Machine-learning estimates, not calculations

estimated r2SCAN+rVV10 run on Ta5Si3(101) [I4/mcm] grown on Pd2Si(11-21) [P-62m] finished: work of separation W_sep = 3.7 J/m^2
estimated r2SCAN+rVV10 run on Sc5Si3(10-10) [P63/mcm] grown on TiRu(111) [Pm-3m] finished: work of separation W_sep = 4.3 J/m^2
estimated r2SCAN+rVV10 run on SrPd2(111) [Fd-3m] grown on InGaO3(0001) [P63/mmc] (remark: this method failed a lab check: work of separation) finished: work of separation W_sep = 1.8 J/m^2
estimated r2SCAN+rVV10 run on CeO2(111) [Fm-3m] grown on YScO3(001) [Pnma] finished: work of separation W_sep = 1.3 J/m^2
estimated r2SCAN+rVV10 run on Mg(0001) [P63/mmc] grown on InSe(0001) [R3m] (remark: this method failed a lab check: work of separation) finished: work of separation W_sep = 0.3 J/m^2
estimated r2SCAN+rVV10 run on Li(111) [Im-3m] grown on NiMnSb(111) [F-43m] finished: work of separation W_sep = 1.9 J/m^2
estimated r2SCAN+rVV10 run on R-3m PtTe(0001) on Im-3m V(100) finished: work of separation W_sep = 2.2 J/m^2
estimated r2SCAN+rVV10 run on CaMg2As2(10-11) [P-3m1] grown on BaTe3(100) [P-421m] finished: work of separation W_sep = 0.5 J/m^2
estimated r2SCAN+rVV10 run on TiH2(101) [I4/mmm] grown on Hf5Ge3(10-10) [P63/mcm] finished: work of separation W_sep = 3 J/m^2
estimated r2SCAN+rVV10 run on P-3m1 Ti2O(10-10) on P-6m2 GaSe(0001) (remark: this method failed a lab check: work of separation) finished: work of separation W_sep = 2.1 J/m^2
estimated r2SCAN+rVV10 run on Ti3SiC2(0001) [P63/mmc] grown on BaMoO4(101) [I41/a] (remark: this method failed a lab check: work of separation) finished: work of separation W_sep = 2 J/m^2
estimated r2SCAN+rVV10 run on Al(001) on a B-terminated YB2(0001) substrate (remark: this method has passed no lab check, and failed one on pairs that react) finished: work of separation W_sep = 4 J/m^2
estimated r2SCAN+rVV10 run on LaNbO4(110) [C2/c] grown on SrGd2O4(001) [Pnma] finished: work of separation W_sep = 1.1 J/m^2
estimated r2SCAN+rVV10 run on Ir3Si4(100) [Pnma] grown on BaTiO3(100) [P4mm] (remark: this method failed a lab check: work of separation) finished: work of separation W_sep = 2 J/m^2
estimated r2SCAN+rVV10 run on Pm-3m CuAu3(111) on P63/mmc Na3As(0001) (remark: this method failed a lab check: work of separation) finished: work of separation W_sep = 1.1 J/m^2
estimated r2SCAN+rVV10 run on Immm Nb3B4(001) on I4/mmm Sr4P2O(110) (remark: this method failed a lab check: work of separation) finished: work of separation W_sep = 1.1 J/m^2